| Formula | Space group | Functional | Result |
|---|---|---|---|
| Pd8Sn6GaAlSr4 | No. 115 | ML-r²SCAN | ε_2^inter(3 eV) 4.7 |
| YLiCs2I6 | No. 164 | ML-HSE06 | predicted band gap in the presence of spin-orbit coupling 3.7 eV |
| Mg4Te3Se | No. 26 | ML-r²SCAN+rVV10 and r²SCAN | maximum piezoelectric strain constant in shear 12 pC/N |
| germanium(II) selenide (GeSe) | No. 83 | ML-r²SCAN+rVV10 | energy separation between the two highest valence bands 0.11 eV |
| Ga2Mg2PN5 | No. 33 | ML-r²SCAN+rVV10 | κ_L,min 2.0 W/mK |
| CdMnYb | No. 12 | ML-r²SCAN | unscreened Drude plasma energy 2.9 eV |
| Ag3Tl2Mn2NaF16(100) | No. 4 | ML-r²SCAN+U | filled surface-state level above E_v 0.18 eV |
| OsYRa2O6 | No. 225 | ML-r²SCAN | energy separation to the next valence band of the same spin 0.34 eV |
| Mn2MgFrF8 | No. 119 | ML-r²SCAN+U | electron effective mass along [001] 11 m_e |
| Hg3H2Br4 | No. 43 | ML-HSE06 | net magnetization 0.00 Bohr magnetons per atom |
| dicesium selenide (Cs2Se) | No. 1 | ML-r²SCAN+rVV10 | predicted smallest valence-to-conduction band separation at the same k-point 2.3 eV |
| C5H16F2MgO9P2 | No. 2 | ML-r²SCAN+rVV10 | transverse sound velocity 2.2 km/s |